Surrogate-model predictions

| Compound | Symmetry | Case | Method | Remark | Result |
|---|---|---|---|---|---|
| wurtzite GaN | - | Na on the Ga site paired with an extra, interstitial H atom | ML-predicted HSE06 | - | energy gain upon Na_Ga(-2) + H_i(+1) → Na_Ga–H_i(-1) 2.24 eV |
| Ga2O3 | C2/m | interstitial Te diffusion, β-phase, charge +2 | surrogate r2SCAN | - | migration barrier 0.68 eV |
| monoclinic HfO2 | - | one P atom in place of a host Hf atom adjacent to Sr at a site normally held by Hf | ML-predicted HSE06 | shallow levels aren't counted | transition level for -1/-3 relative to the VBM 4.56 eV |
| cubic Y2O3 | Ia-3 | complex of substitutional Cd on the Y sublattice and a Si atom occupying an Y site | surrogate HSE06 | shallow levels aren't counted | +2/+1 level, VBM-referenced 0.76 eV |
| hexagonal La2O3 | P-3m1 | 1NN complex of Ag substituting for La with substitutional Zr on the La site | surrogate HSE06 | - | complex binding energy with E_F at mid-gap 0.53 eV |
| monoclinic ZrO2 | - | tellurium at an oxygen site beside sulfur on the oxygen site | estimated HSE06 | shallow levels aren't counted | thermodynamic charge transition level (+2/0) from the valence band 2.34 eV |
| wurtzite AlN | - | single Sn atom replacing Al directly beside an extra Cl atom between lattice sites | ML-estimated HSE06 | - | binding energy (attraction positive) for Sn_Al(+1) + Cl_i(-1) → Sn_Al–Cl_i(0) 0.94 eV |
| In0.5Ga0.5As, with In and Ga in alternate (001) planes (the real alloy is mostly random) | - | Cu_Ga-Fe_i pair | ML-estimated HSE06 | - | fixed-charge binding energy for Cu_Ga(-2) + Fe_i(+1) → Cu_Ga–Fe_i(-1) 0.88 eV |
| zinc-blende CdTe | - | interstitial Mn in charge state +3 | ML-r2SCAN | - | migration enthalpy 0.73 eV |
| germanium | - | -1 state of P_int | estimated r2SCAN | - | diffusion barrier 0.66 eV |
| diamond (C) | - | nitrogen atom at an interstitial site beside a phosphorus atom occupying a carbon site | surrogate HSE06 | - | binding energy (positive if they attract) (P_C(0) + N_i(-1) → P_C–N_i(-1)) 1.56 eV |
| diamond cubic Si | Fd-3m | interstitial Fe next to interstitial Si | ML-estimated HSE06 | shallow levels aren't counted | 0/-1 level, VBM-referenced 1.1 eV |
| β-Si3N4 | P63/m | Sb atom occupying a Si site paired with a vacant Si site | ML-HSE06 | - | binding energy (positive if they attract) (Sb_Si(-1) + v_Si(-4) → Sb_Si–v_Si(-5)) -0.39 eV |
| bulk hexagonal BN | - | nearest-neighbor pair of Re substituting for B and Al substituting for B | surrogate HSE06 | - | binding energy (positive if they attract) (between neutral defects) 0.67 eV |
| fluorite CaF2 | - | vacancy-assisted As on F sites (with V_F) in the +1 charge state | ML-estimated r2SCAN | - | migration barrier 1.93 eV |
| 4H-SiC | - | Ga occupying one C site directly beside a single Li interstitial | ML-predicted HSE06 | - | defect-pair binding energy for Ga_C(0) + Li_i(+1) → Ga_C–Li_i(+1) 0.61 eV |
| SiO2 | - | +3 state of the F_O-V_O pair, α-quartz | ML-predicted r2SCAN | - | migration enthalpy 3.2 eV |
| Hf0.5Zr0.5O2 in hafnia's polar orthorhombic form, with Hf and Zr in alternate (001) planes | - | K on Hf's site next to Na on Zr's site | ML-HSE06 | - | pair binding energy at total charge -1 1.5 eV |
| bixbyite In2O3 | Ia-3 | single In vacancy and a vacancy left by a missing In atom on neighbouring sites | ML-predicted HSE06 | shallow levels aren't counted | (+2/+1) level measured from the valence band maximum 0.59 eV |
| wurtzite ZnO | - | single Cu atom replacing Zn with Re occupying one Zn site as its nearest neighbour | surrogate HSE06 | - | energy released by the reaction Cu_Zn(0) + Re_Zn(+1) + e⁻ → Cu_Zn–Re_Zn(0) 0.63 eV |
| 2H-MoS2 | P63/mmc | complex of N at a site normally held by S and an interstitial Ni atom at nearest-neighbour separation | ML-predicted HSE06 | shallow levels aren't counted | +1/0 level relative to the VBM 0.08 eV |
| zinc-blende ZnSe | - | Na atom occupying a Zn site paired with a N atom at an interstitial site | ML-HSE06 | - | binding energy (positive if they attract) (Fermi level at the valence band's top) 1.23 eV |
| ZrN | Fm-3m | Sn_N–V_N pair, rock-salt | surrogate r2SCAN | - | activation energy for migration 4.38 eV |
| anatase TiO2 | - | single C atom replacing Ti paired with Mn substituting for Ti at nearest-neighbour distance | estimated HSE06 | - | binding energy of the pair in charge state +3 0.7 eV |
| theta-Al2O3 | - | complex of F on the O site and a La_Al substitution | estimated HSE06 | shallow levels aren't counted | -1/-2 ionization level above the VBM 6.56 eV |
| rhombohedral LaAlO3 | R-3c | Be_i-K_i complex | estimated HSE06 | - | complex binding energy for total charge +3 -0.13 eV |
| 2H-WSe2 | P63/mmc | extra, interstitial Cr atom beside Ca on the W site | ML-predicted HSE06 | - | defect-pair binding energy for Ca_W(-2) + Cr_i(+2) → Ca_W–Cr_i(0) 2.05 eV |
| zinc-blende InP | - | Ni(i) in charge state 0 | ML-predicted r2SCAN | - | migration barrier 0.76 eV |
| zinc-blende GaAs | - | B_Ga-Cl_As pair | ML-estimated HSE06 | shallow levels aren't counted | +2/0 level relative to the VBM 0.87 eV |
| rutile SnO2 | - | In substituting for Sn and the Sc_Sn substitutional defect side by side | estimated HSE06 | - | complex binding energy for total charge -2 -0.38 eV |
| periclase (MgO) | - | Ga-on-O substitution and the S_O substitutional defect on neighbouring sites | surrogate HSE06 | - | charge-neutral pair binding energy 0.71 eV |